compound & symmetry & system & functional & remark & result \\
\hline
K3BiO3 & P21/m & - & ML-r²SCAN+rVV10 & without LO-TO splitting & highest phonon wavenumber at q = 0 (without LO–TO splitting) 602 cm-1 \\
BaPd$_2$Hf & Pmmn & - & ML-r²SCAN+rVV10 & - & shear modulus G 20.5 GPa \\
amorphous Zn28As7S27Te38 & - & - & ML-r2SCAN meta-GGA & a learned potential made the glass & static dielectric constant ε$_0$ 17.7 \\
RuIr3 & Pm-3m & Ru and Ir on each other's sites, charge: 0 & ML-r2SCAN meta-GGA & - & total energy change on exchanging the positions of two nearby atoms 0.20 eV \\
Hf (10-11)/CdTe (110) junction & - & - & ML-r²SCAN+rVV10 & this method failed a lab check & ideal work of separation (W$_{sep}$) 1.90 J/m^2 \\
Ba$_3$Ir$_2$O$_7$ & I4/mmm & - & ML-HSE06 hybrid DFT & - & predicted energy band gap 0.00 eV \\
La$_3$Ta$_5$Pd$_4$W & Imma & - & ML-r2SCAN meta-GGA & - & formation energy per atom -0.24 eV atom⁻¹ \\
Ta$_4$Mg$_3$Ge$_2$ & P-62m & - & ML-r2SCAN meta-GGA & - & predicted energy band gap 0.00 eV \\
Nb3Ti on amorphous Al2O3 & - & - & ML-r2SCAN meta-GGA & a learned potential made the glass; this method failed a lab check & effective work function (EWF) 3.82 eV \\
SrCu$_2$V$_2$O$_8$ & I-42d & evaluated at temperature T = 300 K & ML-r2SCAN meta-GGA & - & κ$_L$ (isotopically pure) 1.80 W/mK \\
amorphous zirconium-phosphorus (81 at.% Zr and 19 at.% P) & - & - & ML-r2SCAN meta-GGA & a learned potential made the glass & mass density 6.26 g/cm^3 \\
Ca$_3$BiC & P6$_3$/mmc & - & ML-r²SCAN+rVV10 & without LO-TO splitting & highest phonon wavenumber at q = 0 (without LO–TO splitting) 816 cm-1 \\
Np$_3$Fe$_6$Co$_7$W & P2$_1$2$_1$2 & - & ML-r2SCAN meta-GGA & - & predicted energy band gap 0.00 eV \\
ThScAl$_2$Ge$_2$(102) surface & P4/mmm & - & ML-r2SCAN meta-GGA & - & surface energy σ 1.00 J/m^2 \\
Al$_4$C$_3$ (0001)/TiS$_2$ (0001) & - & - & ML-r²SCAN+rVV10 with HSE06 band edges & - & valence-band edge of the film above that of the substrate -0.12 eV \\
ZnO/In0.3125Ga0.6875N on ZnO(0001) & - & - & ML-HSE06 + SOC & this method failed a lab check & valence-band edge of the first layer above that of the second layer -0.24 eV \\
AcBr$_3$ (11-20)/Fe (110) junction & - & - & ML-r²SCAN+rVV10 & this method failed a lab check & ideal work of separation (W$_{sep}$) 0.88 J/m^2 \\
Ti$_4$WGe$_5$Sb$_5$(001) surface & P4/n & - & ML-r2SCAN meta-GGA & - & hydrogen adsorption energy calculated with the r²SCAN functional -0.06 eV \\
amorphous Zn$_{37.5}$Si$_{9.4}$O$_{46.7}$N$_{6.4}$ & - & - & ML-r²SCAN+rVV10 & a learned potential made the glass & formation energy E$_f$ -1.76 eV atom⁻¹ \\
Y6CS2 & Fm-3m & - & ML-r2SCAN meta-GGA & - & predicted energy band gap 0.00 eV \\
ordered Mg$_{0.2}$Hg$_{0.8}$S(132) surface & I-4 & - & ML-r²SCAN+rVV10 & - & surface energy σ 0.44 J/m^2 \\
junction between Mg$_{0.25}$Cd$_{0.75}$Te and Cd$_{0.6875}$Zn$_{0.3125}$Te on CdTe(001) & - & - & ML-HSE06 + SOC & this method failed a lab check & conduction-band edge of the second layer above that of the first layer -0.13 eV \\
amorphous SiB$_{1.909}$N$_{1.636}$ (density 2.360 g/cm³) & - & - & ML-r²SCAN+rVV10 & a learned potential made the glass & formation energy E$_f$ -0.52 eV atom⁻¹ \\
In$_3$Ag$_4$Ge$_7$(100) surface & C2/m & - & ML-r2SCAN meta-GGA & - & surface energy σ 0.55 J/m^2 \\